Estimates from a network trained on simulations for real and hypothetical materials (not calculations):

IrMg4Pd2 (R-3m, rhombohedral) by ML-DFT-r2SCAN → E_form -0.5 eV/atom